Estimates for ideal, clean interfaces

| compound | functional | work of separation [J m-2] |
|---|---|---|
| Bi2GeTe4 (0001) on a BaMg2Bi2 (0001) substrate | surrogate r²SCAN+rVV10 | 0.37 |